Estimates, from a fitted model

Columns: ML-estimated highest phonon frequency ω_max [THz]; ML-estimated elastic modulus E [GPa]
Ca3.49Dy0.51Bi3: 6.0 57
K2AgGa0.99Cr0.01F6: 17 52
LaFe3(InO3)4: 21 186
LiBr0.5Cl0.5: 6.6 44.6
Ag2B8Se13: 22 53
Cu2HgSiTe4: 11 56
NdMoO2: 17 175
Li5FeC4O10: 45 69